Neural-network predictions for possibly hypothetical materials (not calculations):

With ML-DFT-r2SCAN, we obtain for Co4Zn3Al2Te12 in P21/m, No. 11 (remark: without LO-TO splitting) a highest Γ-point phonon frequency of 335 cm⁻¹.